Estimates for ideal, clean interfaces

Fm-3m Pt(111) on Fddd TiGe2(001) was studied in ML-predicted r²SCAN+rVV10, where its work of separation (WoS) equals 4.7 J/m^2.
Within ML-predicted r²SCAN+rVV10, cubic YZn(110) deposited on hexagonal Cd(0001) is found to have a work of separation (WoS) of 1.8 J/m^2.
tetragonal RuO2(110) deposited on tetragonal NdOCl(001) was studied in ML-predicted r²SCAN+rVV10 (remark: this method failed a lab check: work of separation), where its work of separation (WoS) equals 0.8 J/m^2.
orthorhombic SrSn(010) deposited on cubic ScF3(110) was studied in ML-predicted r²SCAN+rVV10 (remark: this method failed a lab check: work of separation), where its work of separation (WoS) equals 0.6 J/m^2.
the Zn(0001)/orthorhombic perovskite-type LaGaO3(120) interface was studied in ML-predicted r²SCAN+rVV10 (remark: this method failed a lab check: a work of adhesion's change between two substrates), where its interfacial cleavage energy equals 0.7 J/m^2.
TaN(10-10) [P-6m2] deposited on orthorhombic K2PtS2(011) was studied in ML-predicted r²SCAN+rVV10 (remark: this method failed a lab check: work of separation), where its work of separation (WoS) equals 0.6 J/m^2.
Within ML-predicted r²SCAN+rVV10, Pm-3m YPt3(110) on F-43m GaAs(110) (remark: this method failed a lab check: work of separation) is found to have a work of separation (WoS) of 2.8 J/m^2.
Pm-3n V3Ge(111) on R-3m RbLuS2(0001) was studied in ML-predicted r²SCAN+rVV10 (remark: this method failed a lab check: work of separation), where its work of separation (WoS) equals 0.3 J/m^2.
Within ML-predicted r²SCAN+rVV10, hexagonal ZrTe(10-10) deposited on orthorhombic YScO3(001) (remark: this method failed a lab check: work of separation) is found to have a work of separation (WoS) of 0.5 J/m^2.
orthorhombic ZrSi2(001) deposited on tetragonal HfO2(100) was studied in ML-predicted r²SCAN+rVV10 (remark: this method failed a lab check: work of separation), where its work of separation (WoS) equals 1.3 J/m^2.
cubic ScAl3(100) deposited on tetragonal Ti2N(210) was studied in ML-predicted r²SCAN+rVV10, where its work of separation (WoS) equals 3.4 J/m^2.
Within ML-predicted r²SCAN+rVV10, tetragonal MoB(001) deposited on orthorhombic ScGe2(010) is found to have a work of separation (WoS) of 2.9 J/m^2.
trigonal PtTe2(0001) deposited on orthorhombic PtSi(011) was studied in ML-predicted r²SCAN+rVV10, where its work of separation (WoS) equals 1 J/m^2.
Within ML-predicted r²SCAN+rVV10, tetragonal Zr3Te(110) deposited on orthorhombic NdGaO3(001) (remark: this method failed a lab check: work of separation) is found to have a work of separation (WoS) of 3.1 J/m^2.
orthorhombic SrSn(001) deposited on hexagonal Hf3Al3C5(0001) was studied in ML-predicted r²SCAN+rVV10, where its work of separation (WoS) equals 1.8 J/m^2.
orthorhombic Y3Ge5(001) deposited on tetragonal PbTiO3(100) was studied in ML-predicted r²SCAN+rVV10 (remark: this method failed a lab check: work of separation), where its work of separation (WoS) equals 1.2 J/m^2.